glassy Te-In-Ge-As (10 at.% In, 8 at.% Ge and 2 at.% As, balance Te)
functional: ML-r2SCAN+rVV10
remark: a learned potential made the glass
formation energy E_f: 0.00 eV/atom

glassy BZrSrON (30.8 at.% B, 9.6 at.% Zr, 3 at.% Sr, 32.8 at.% O and 23.8 at.% N)
functional: ML-r2SCAN+rVV10
remark: a learned potential made the glass
formation energy E_f: -2.06 eV/atom